Estimated by a model fitted to DFT

{"compound": "β-Ga2O3", "system": "complex of an iron interstitial and a manganese interstitial", "method": "ML-HSE06", "remark": "shallow levels aren't counted", "+3/+2 charge-state transition energy above the VBM [eV]": 2.26}